Predictions of a model fitted to DFT for known or invented materials.

[ML-r²SCAN] MoSr₃N₄ (#31): sub-gap reflectivity R = 0.140
[ML-r²SCAN] In₃Rh₄ScLa₂ (#115): longitudinal wave velocity = 3.95 km s⁻¹
[ML-r²SCAN] Cu₂NiFe (#99), (102) facet: half the trace of the surface stress tensor (tensile positive) = 2.01 N/m
[ML-r²SCAN+rVV10] La(111) on WO3(001) (monoclinic tungsten trioxide structure) (remark: this method failed a lab check): wetting angle θ = 6 °